Neither calculated nor measured, every value below is a machine-learned model's estimate of what the named method would find. Some random noise has been added.

According to ML-predicted r2SCAN, the work of separation (relaxed separated slabs minus the joined interface, per unit area, with the impurity on its preferred side) for Al(111) deposited over 4.8e14 atoms/cm² of B on Li2O(111) (antifluorite structure) (remark: not checked against measurements) equals 0.7 J/m2.
Using ML-predicted r2SCAN+rVV10, we find that the interfacial work of separation (both surfaces relaxed, impurity retained by the one that binds it more strongly) for In(101)/Mo-ended SrMoO3(001) (cubic perovskite structure) with an amount of Cr equivalent to 1.12 ML between film and substrate (remark: this method has passed no lab check, and failed one on pairs that react) is 2.8 J/m².
ML-predicted r2SCAN | the Rh(001)/orthorhombic perovskite-type LaScO3(100) interface after the addition of B at a dose of 6.6e14 cm^-2 (remark: not checked against measurements) | relaxed work of adhesion | about 1.0 J/m²
The ML-predicted r2SCAN+rVV10 functional places the relaxed interfacial work of separation for an overlayer of Cu(111) on CaO(001) (rock salt structure) with Cl at a dose of 1.1e15 cm^-2 at the buried interface (remark: this method failed a lab check: a work of adhesion's change between two substrates) at 0.6 J/m2.
The entry for the Au(111)/LiTaO3(10-10) (lithium niobate structure) interface after the addition of 9.2e14 atoms/cm² of Cl (remark: this method failed a lab check: a work of adhesion's change between two substrates) records the ML-predicted r2SCAN+rVV10 work of adhesion (energy per area to part the interface into relaxed surfaces, leaving the impurity where the energy is lower) as 0.7 J/m2.
The table lists the ML-predicted r2SCAN+rVV10 impurity-modified work of separation for the Re(0001)/zircon-type YVO4(100) interface after the addition of 5.6 atoms of C per square nanometre (remark: this method failed a lab check: a work of adhesion's change between two substrates) as 0.8 J/m².
The short answer is that the ML-predicted r2SCAN+rVV10 relaxed work of separation for B-ended Mo2B(001) (CuAl2 structure) covered first with an amount of H equivalent to 0.56 ML and then with W(110) (remark: this method has passed no lab check, and failed one on pairs that react) is 4.12 J/m2.
The ML-predicted r2SCAN+rVV10 data give the work of separation after relaxation for the TiAl(101)/Al-ended V2AlC(0001) (211 MAX structure) stack with 0.14 ML of F between the layers (remark: this method has passed no lab check, and failed one on pairs that react) as about 2.4 J/m2.
